| Compound | Symmetry | Case | Functional | Remark | Result |
|---|---|---|---|---|---|
| tetragonal YScSi | I4/mmm | V(Sc)⁰, Sc-rich chemical potentials | ML-r2SCAN meta-GGA | - | formation enthalpy 2.0 eV |
| rhombohedral ordered Sr₂Ge₀.₅Si₀.₅ | R3̄m | (0001) surface | ML-RPBE | - | H adsorption energy (RPBE) 0.1 eV |
| amorphous Hf₀.₉₅Pb₀.₀₅O₁.₉₅ | - | - | ML-r2SCAN+rVV10 | a learned potential made the glass | density ρ 9.5 g/cm3 |
| Er10Ir2Ru3 | P-6 | - | ML-r2SCAN+rVV10 | - | enthalpy of formation -0.6 eV/atom |
| monoclinic UTi₄S₈ | C2/m | titanium interstitial migration, path: the easiest | ML-r2SCAN on a learned potential's paths | - | activation energy for migration 1.3 eV |
| monoclinic Cs₂Cu₂PtF₆ | C2/m | - | ML-r2SCAN+U | - | m_h* 6 mₑ |
| KSbO₃/AgTaO₃ heterostructure on SrTiO₃(001) | - | - | an ML model of a dielectric-dependent hybrid+SOC | this method failed a lab check | CBO (second layer − the first layer) 2.8 eV |
| orthorhombic ZnMoTeO₆ | P2₁2₁2 | Al(Zn) | ML-r2SCAN+rVV10 with HSE06 band edges | further charges may be stable | (+1/0) donor level above the valence band 3.3 eV |
| trigonal GeO₂(101̄0)/tetragonal CdSiAs₂(110) | - | - | ML-r2SCAN+rVV10 with HSE06 band edges | - | VBO (film − the substrate) -3.4 eV |
| rhombohedral YHfZr₂N₄ | R3m | - | ML-r2SCAN meta-GGA | - | estimated band gap 0.0 eV |
| tetragonal Sr₄Sb₂O | I4/mmm | - | ML-r2SCAN+rVV10 | - | CBM effective mass 0.3 mₑ |
| 3C-Ag(111)/scheelite-type CaWO₄(101) stack, coincidence cell 4 | - | - | ML-r2SCAN+rVV10 with HSE06 band edges | this method failed a lab check | electron injection barrier 2.2 eV |